Surrogate-model predictions

ML-r2SCAN+rVV10 gives F-43m ScPdSb(110) on Fd-3m Si(110) an ideal work of separation of 2.14 J/m^2. ML-r2SCAN+rVV10 gives Ta2Ni (110) on top of PbS (110) (remark: this method failed a lab check: work of separation) an ideal work of separation of 2.71 J/m^2. ML-r2SCAN+rVV10 gives Pb (001) bonded to NbB (010) (remark: this method has passed no lab check, and failed one on pairs that react) an ideal work of separation of 2.16 J/m^2. ML-r2SCAN+rVV10 predicts that TiSe2 (0001) on top of Zr2Ni (101) has an ideal work of separation of 2.1 J/m^2. ML-r2SCAN+rVV10 gives Ni3Si (100) on top of YCo5 (0001) an ideal work of separation of 4.43 J/m^2. ML-r2SCAN+rVV10 predicts that Pd4Se (001) on top of Sb2Se3 (100) (remark: this method failed a lab check: work of separation) has an ideal work of separation of 1.84 J/m^2. ML-r2SCAN+rVV10 gives C2 Ni5Ge3(110) on Im-3m Fe(110) an ideal work of separation of 3.54 J/m^2. ML-r2SCAN+rVV10 predicts that NbP (103) on top of AlB2 (0001) has an ideal work of separation of 2.57 J/m^2. ML-r2SCAN+rVV10 predicts that Pb (001) bonded to Ti-terminated Ti2GaC (0001) (remark: this method has passed no lab check, and failed one on pairs that react) has an ideal work of separation of 2.59 J/m^2. ML-r2SCAN+rVV10 predicts that Ta (110) bonded to ZnF2 (110) (remark: this method failed a lab check: a work of adhesion's change between two substrates) has an ideal work of separation of 1.44 J/m^2. ML-r2SCAN+rVV10 gives Pbam Ti9Se2(010) on Fm-3m Ni(100) an ideal work of separation of 3.89 J/m^2. ML-r2SCAN+rVV10 predicts that Fm-3m LaSb(100) on Im-3m Fe(110) has an ideal work of separation of 2.17 J/m^2. ML-r2SCAN+rVV10 gives Fe(110) on V-ended V3Si(111) (A15 structure) (remark: this method has passed no lab check, and failed one on pairs that react) an ideal work of separation of 4.95 J/m^2. ML-r2SCAN+rVV10 predicts that In (001) on top of La2O2Se (01-11) (remark: this method failed a lab check: work of separation) has an ideal work of separation of 0.56 J/m^2. ML-r2SCAN+rVV10 gives Pt (111) on top of TiGe2 (111) an ideal work of separation of 3.63 J/m^2. ML-r2SCAN+rVV10 predicts that Pnma TiSi(110) on P63/mmc Mg(10-11) has an ideal work of separation of 1.78 J/m^2. ML-r2SCAN+rVV10 predicts that cubic HfO2 (111) on top of KAuO2 (001) has an ideal work of separation of 0.35 J/m^2. ML-r2SCAN+rVV10 gives P-62m Pt2Ge(10-10) on R-3m RbNdSe2(10-11) (remark: this method failed a lab check: work of separation) an ideal work of separation of 0.95 J/m^2. ML-r2SCAN+rVV10 gives Re(0001) on NiGe(011) (MnP structure) (remark: this method has passed no lab check, and failed one on pairs that react) an ideal work of separation of 2.94 J/m^2. ML-r2SCAN+rVV10 predicts that Tb2O2Te (101) on top of Sr4As2O (101) has an ideal work of separation of 0.95 J/m^2. ML-r2SCAN+rVV10 gives Ru (10-11) on top of Os (10-10) an ideal work of separation of 6.28 J/m^2. ML-r2SCAN+rVV10 predicts that BiO2 (100) on top of SrCu2O2 (100) has an ideal work of separation of 1.25 J/m^2. ML-r2SCAN+rVV10 predicts that ScPt3 (100) on top of CaGa2As2 (10-14) (remark: this method failed a lab check: work of separation) has an ideal work of separation of 2.1 J/m^2. ML-r2SCAN+rVV10 gives RbBr (100) on top of cubic LaAlO3 (100) an ideal work of separation of 0.43 J/m^2.